- single-layer MoTe₂/Pb(110): ML-r2SCAN+rVV10 unrelaxed W_sep 0.43 J m-2
- single-layer WSe₂/ZrSiTe: ML-r2SCAN+rVV10 unrelaxed W_sep 0.28 J m-2